ML-r2SCAN gives RbAc(SO4)2 in P-1, triclinic (at 300 K) an isotopically pure lattice thermal conductivity of 1.03 W/(m K).